Estimated by a model fitted to DFT

At the ML-r²SCAN+rVV10 level, cubic Pb(111) deposited on cubic Ag(111) shows an ideal work of separation of 1.56 J/m^2. According to ML-r²SCAN+rVV10, hexagonal Zr2InN(0001) deposited on cubic PbS(110) (remark: this method failed a lab check: work of separation) has an ideal work of separation of 2.9 J/m^2. According to ML-r²SCAN+rVV10, hexagonal ZrB2(10-11) deposited on cubic VIr3(111) has an ideal work of separation of 4.79 J/m^2. At the ML-r²SCAN+rVV10 level, cubic La(100) deposited on tetragonal CuAl2(101) shows an ideal work of separation of 2.51 J/m^2.